Estimates, from a fitted model

For each compound: ML-estimated bandgap [eV]; ML-estimated nanoindentation hardness [gigapascals]; ML-estimated static dielectric constant
Ni3P15I2 | 0.72, 7.3, 14.2
Cu0.55Ga1.45S2.5 | 2.40, 4.11, 9.4
Ba(AuSe)<sub>2</sub> | 2.19, 1.03, 12.9
Ir<sub>0.8</sub>MnO<sub>7</sub>Pt<sub>0.2</sub>Sb<sub>2</sub> | 1.74, 9.3, 13.3
Sr<sub>9</sub>Li<sub>6</sub>In<sub>6</sub>N<sub>14</sub> | 1.60, 5.6, 20.2
Hg<sub>7.5</sub>As<sub>3.95</sub>V<sub>0.05</sub>Cl<sub>6</sub> | 1.73, 0.76, 18.1
AlLiZrS4 | 2.61, 3.21, 16.5
Cd<sub>0.3625</sub>Sr<sub>1.0875</sub>In<sub>1.1</sub>Sn<sub>0.45</sub>O<sub>4</sub> | 3.58, 6.3, 16.6
Ga<sub>0.3</sub>Al<sub>0.7</sub>Sb | 1.33, 4.04, 13.1
LaInS<sub>3</sub> | 1.60, 2.50, 22.1
Ge3.6Sn0.4TeSe3 | 0.77, 1.28, 69
Rb<sub>3</sub>In<sub>4</sub>Ge | 0.57, 1.26, 18.7
Bi<sub>0.5</sub>In<sub>1.5</sub>Se<sub>3</sub> | 1.18, 1.46, 34.4
orthorhombic Cu<sub>2</sub>SiO<sub>4</sub> (Pnma, #62) | 2.74, 7.3, 7.5
K<sub>1.75</sub>Rb<sub>0.25</sub>Cr<sub>2</sub>O<sub>7</sub> | 2.24, 1.52, 6.5
Na<sub>3</sub>P<sub>0.02</sub>Sb<sub>0.98</sub> | 1.10, 1.39, 12.3